## huntite-type YbAB
ML-HSE06 results
high-frequency dielectric constant ε_∞: 3.01

## amorphous Al0.9Nd0.1O1.5/4H-SiC interface
ML-r2SCAN with hybrid band edges results
remark: a learned potential made the glass; this method failed a lab check; 4f levels left out
conduction band offset of Al0.9Nd0.1O1.5 with respect to 4H-SiC: 1.01 eV

## SrZnPdI6 (strontium zinc palladium iodide) (Amm2)
ML-r2SCAN results
effective mass (holes): 1.65 m0

## (SiO2)0.65(HfO2)0.26(BaO)0.09 glass
ML-r2SCAN with HSE06's shift results
remark: a learned potential made the glass; this method failed a lab check
predicted optical band gap E_g from the Tauc plot: 6.29 eV

## ordered ScSe0.5S0.5 (R3m)
ML-r2SCAN results
modulus of elasticity in shear: 63 GPa

## intermetallic YCuSr (Pnma), V_Cu⁰, Cu-rich
ML-r2SCAN results
ΔE_f: 0.60 eV

## La21Zn16Pt3S3 (lanthanum zinc platinum sulfide) (P63/mmc)
ML-r2SCAN results
unscreened plasma frequency: 1.51 eV

## scandium (0001)/lanthanum gallate (010) (orthorhombic perovskite structure) stack
ML-r2SCAN+rVV10 with HSE06 band edges results
n-type Schottky barrier: 1.59 eV

## Ga2Si3Ni4Pd6Pt40 (P4/mmm)
ML-r2SCAN results
modulus of elasticity in shear: 70 GPa

## (110) intermetallic AgZn4In surface (F-43m)
ML-r2SCAN results
E_ads(H) from r2SCAN: 0.23 eV

## intermetallic SrIrPdSn2 (P4/nmm)
ML-r2SCAN results
formation energy per atom: -0.64 eV per atom

## CuBe2Se3 (Immm), (010) surface
ML-r2SCAN+rVV10 results
E_vac − E_F: 5.61 eV

## La2GeSi3 (Pmm2)
ML-r2SCAN results
unscreened plasma frequency: 5.00 eV

## KNiVO4 (potassium nickel vanadium oxide) (R-3), (0001) surface plane
ML-r2SCAN+U results
E_vac − E_VBM: 4.76 eV

## SrGe2F6 (C2/c)
ML-HSE06 results
high-frequency dielectric constant ε_∞: 2.40

## Fr2RbUPt2Cl18 (P1)
ML-r2SCAN+U+rVV10 results
predicted band-gap energy: 1.49 eV